At the ML model of a dielectric-dependent hybrid + spin-orbit coupling level, the β-Al1.25In0.25Ga0.5O3–β-AlxIn1−xGaO3 (x = 0.75) heterointerface, pseudomorphic on β-AlIn0.25Ga0.75O3(010) (remark: this method failed a lab check) shows a hole barrier from the first layer into the second of -0.17 eV.